Surrogate-model predictions for materials that may not exist.

When Ag2Au5Mg (space group I4/mmm) is calculated with ML-r2SCAN, the reflectance (450 nm) is 54 %.